Estimates for ideal, clean interfaces

Crystal  Functional  Remark  Work of separation [J m⁻²]
cubic RuAl(110)/cubic BN(110) junction  ML-predicted r2SCAN+rVV10  this method failed a lab check: work of separation  2.36
cubic ZrRu(100)/cubic ScS(100) junction  ML-predicted r2SCAN+rVV10  -  2.7
cubic BAs(111)B/tetragonal CdAs2(110) junction  ML-predicted r2SCAN+rVV10  -  0.81
tetragonal MnPd(110)/orthorhombic MoO3(100) junction  ML-predicted r2SCAN+rVV10  this method failed a lab check: work of separation  1.8
I4/mmm In(110) on P-62m TaN(11-20)  ML-predicted r2SCAN+rVV10  -  1.14
rhombohedral NiS(11-20)/hexagonal Mo2GaC(10-12) junction  ML-predicted r2SCAN+rVV10  -  2.03
Co(0001) on Bi2O3(010) (bismite structure)  ML-predicted r2SCAN+rVV10  this method failed a lab check: a work of adhesion's change between two substrates  1.15
Pm-3m TmAu(110) on Cmcm TiSi2(021)  ML-predicted r2SCAN+rVV10  -  2.63
cubic CdS(110)/cubic Rb2O(111) junction  ML-predicted r2SCAN+rVV10  -  0.39
I4/mmm In(101) on Fm-3m Rb2PbCl6(111)  ML-predicted r2SCAN+rVV10  this method failed a lab check: work of separation  1.14
hexagonal Zr2N2S(0001)/hexagonal GaN(0001)A junction  ML-predicted r2SCAN+rVV10  -  3.02
P63/mmc Ti(10-10) on C2/c CaGa4O7(100)  ML-predicted r2SCAN+rVV10  this method failed a lab check: work of separation  4.05
orthorhombic FeAl3Si2(001)/orthorhombic Pt2Ge3(100) junction  ML-predicted r2SCAN+rVV10  -  3.37
I-42m V3S(110) on I4/mcm RbN3(001)  ML-predicted r2SCAN+rVV10  this method failed a lab check: work of separation  0.98
trigonal Ag2F(01-11)/cubic YPt3(110) junction  ML-predicted r2SCAN+rVV10  -  2.18
cubic Pb(100)/cubic KCl(100) junction  ML-predicted r2SCAN+rVV10  this method failed a lab check: work of separation  0.24
cubic ThO2(110)/orthorhombic SiSe2(010) junction  ML-predicted r2SCAN+rVV10  -  0.43
Be(0001)/MgAl2O4(001) (spinel type) interface  ML-predicted r2SCAN+rVV10  this method failed a lab check: a work of adhesion's change between two substrates  0.65
tetragonal PdHg(110)/cubic Ag(100) junction  ML-predicted r2SCAN+rVV10  -  2.05
Pnma NiSi(111) on Pnnm Pd2B(010)  ML-predicted r2SCAN+rVV10  -  3.22
P6/mmm ThIr5(10-10) on I4/m Nb4N5(100)  ML-predicted r2SCAN+rVV10  -  2.9
hexagonal Co(0001)/cubic C(100) junction  ML-predicted r2SCAN+rVV10  this method failed a lab check: work of separation  5.3
tetragonal Nb4N5(100)/orthorhombic Ba2ZnAs2(010) junction  ML-predicted r2SCAN+rVV10  this method failed a lab check: work of separation  0.99
Pnma Sb2Se3(100) on P4/nmm AgLaOS(102)  ML-predicted r2SCAN+rVV10  -  0.59